ML estimates for real and hypothetical materials

tetragonal EuSn₃Zn(1 0 0) (I4mm) was studied in ML-r²SCAN, where its work function φ equals 3.89 eV.
La6FeSn2Se14 (P3) was studied in ML-r²SCAN, where its estimated bandgap equals 0.74 eV.
monoclinic CaNa₃P₂ (C2/m) was studied in ML-r²SCAN, where its effective mass of a hole (m*_h) equals 1.22 mₑ.
Within ML-r2SCAN with HSE06 band edges, the Hᵢ defect in cubic Rh₃Sb₄Y₃ (I4̄3d) (in the growth that favours it most) (remark: further charges may be stable) is found to have a formation energy (E_F = E_g/2) of 1.17 eV.
monolayer GaTe on CoSi2(111) was studied in ML-r2SCAN+rVV10 with HSE06 band edges (remark: this method failed a lab check), where its n-type barrier height equals 1.27 eV.
Within ML-r2SCAN+rVV10, monoclinic Cr₅Se₁₀V₂ (C2/m) is found to have a shear modulus of 41.3 GPa.
The N_O defect in tetragonal BiO₄V (I4₁/amd) was studied in ML-HSE06 (remark: further charges may be stable), where its E(+1/0) - E_VBM equals 0.75 eV.
monoclinic As₄Co₂O₁₄Si(0 0 1) (C2/c) (from the bulk band edges) was studied in ML-HSE06, where its ionization potential (IP) equals 8.48 eV.
amorphous Si42Al30Ta28 oxynitride with 34% N was studied in ML-r2SCAN+rVV10 (remark: a learned potential made the glass), where its volumetric mass density equals 4.88 g cm⁻³.
monoclinic Al₃Ni₄Si (P2₁) was studied in ML-r²SCAN (remark: without LO-TO splitting), where its top zone-centre optical mode equals 420 cm⁻¹.
a Zn₀.₁₂₅Cd₀.₈₇₅S₀.₅₆₂₅Te₀.₄₃₇₅/Zn₀.₃₁₂₅Cd₀.₁₈₇₅Mg₀.₅Te heterostructure, pseudomorphic on InAs(110) was studied in ML-HSE06+SOC (remark: this method failed a lab check), where its valence band lineup (first layer measured from the second layer) equals -0.31 eV.
Within ML-r2SCAN+rVV10, ZrTi4WO13 (C2/m) is found to have an estimated bandgap of 2.25 eV.